Surrogate-model predictions for possibly hypothetical materials (not first-principles results):

We ran ML-r2SCAN meta-GGA on a-HfSiO4 with a crystalline Nb3CdN4 metal gate, with 4.5 interfacial O atoms per nm² (remark: a learned potential made the glass) and found that its unrelaxed work of separation is 2.63 J/m².
We ran ML-r2SCAN meta-GGA on a-HfSiO4 with a crystalline MoTiC2 metal gate (remark: a learned potential made the glass) and found that its unrelaxed work of separation is 0.83 J/m².